{"formula": "tetragonal GdP2Sn2", "sg": "I4/mmm", "xc": "ML-r2SCAN", "plasma energy ħω_p [eV]": 4.60}
{"formula": "rhombohedral CsNdSe2", "sg": "R-3m", "xc": "ML-r2SCAN+rVV10", "average electron effective mass [m₀]": 0.49}
{"formula": "orthorhombic MgTa2O4", "sg": "Pnnm", "xc": "ML-r2SCAN", "estimated band gap Eg [eV]": 1.77}
{"formula": "YMg2In", "sg": "Fm-3m", "case": "(331) surface", "xc": "ML-r2SCAN", "surface energy per unit area [J m⁻²]": 0.91}
{"formula": "Ca2Be3ZnN4", "sg": "I-42m", "xc": "ML-HSE06", "estimated band gap Eg [eV]": 3.08}
{"formula": "tetragonal Ag2GaAlTe4", "sg": "I-4", "case": "vanadium incorporated on the gallium sublattice", "xc": "ML-r2SCAN+rVV10 with HSE06 band edges", "remark": "further charges may be stable", "(0/+) defect level above the top of the valence band [eV]": 0.01}
{"formula": "tetragonal YZr2Ga2", "sg": "P4/mbm", "xc": "ML-r2SCAN", "E_form [eV atom⁻¹]": -0.57}
{"formula": "rhombohedral LiPb(11-20)/orthorhombic Sr2Sn(001)", "xc": "ML-r2SCAN+rVV10", "remark": "this method failed a lab check", "work of separation [J m⁻²]": 0.97}
{"formula": "InGaAs (In content 50%)/InGaP (In content 75%) heterostructure on a (001) InAs substrate", "xc": "ML-HSE06 with spin–orbit coupling", "remark": "this method failed a lab check", "conduction-band edge of In0.75Ga0.25P above that of In0.5Ga0.5As [eV]": 0.39}
{"formula": "rhombohedral La2PdS", "sg": "R-3m", "xc": "ML-r2SCAN+rVV10, from the Fermi surface", "mean plasma frequency [eV]": 2.87}
{"formula": "a-Ge–As–S (8 at.% Ge, 15 at.% As and 77 at.% S)", "xc": "an ML model of a learned potential", "density [g/cm³]": 2.44}
{"formula": "orthorhombic Sc4NiGe3", "sg": "Pmm2", "xc": "ML-HSE06", "estimated band gap Eg [eV]": 0.00}
{"formula": "Zn0.625Cd0.375S0.375Te0.625/ZnMgSe (Zn content 18.75%) heterostructure on a (001) InP substrate", "xc": "ML-HSE06 with spin–orbit coupling", "remark": "this method failed a lab check", "valence-band edge of Zn0.625Cd0.375S0.375Te0.625 above that of Zn0.1875Mg0.8125Se [eV]": 1.39}
{"formula": "Ac2SiO5", "sg": "P21/c", "case": "neutral O vacancy, O-rich", "xc": "ML-r2SCAN", "formation enthalpy [eV]": 6.10}
{"formula": "NbVC2", "sg": "P63/m", "case": "(0001) surface", "xc": "ML-r2SCAN+rVV10", "surface energy per unit area [J m⁻²]": 3.16}
{"formula": "ScAlN2", "sg": "P3m1", "xc": "ML-r2SCAN", "electronic part of the relative permittivity at the r²SCAN level": 5.85}